A fitted model's guesses for known or invented materials (not simulated directly):

Within ML-r2SCAN, crystalline TaCaC2 on amorphous ZrO2 (remark: a learned potential made the glass; this method failed a lab check) is found to have an effective work function (EWF) of 3.58 eV.
rhombohedral C$_{12}$H$_{10}$ClICo$_2$ [R3, rhombohedral] was studied in ML-r2SCAN+rVV10, where its formation enthalpy equals 0.00 eV per atom.
the Si$_{0.1875}$Ge$_{0.75}$Sn$_{0.0625}$/Si heterojunction, pseudomorphic on Si$_{0.25}$Ge$_{0.75}$(001) was studied in ML-HSE06 + spin-orbit coupling (remark: this method failed a lab check), where its conduction band offset ΔE$_c$ (positive if lower in the first layer) equals -0.73 eV.
The (001) surface of W2B [I4/mcm] was studied in ML-PBEsol, where its electron work function equals 5.11 eV.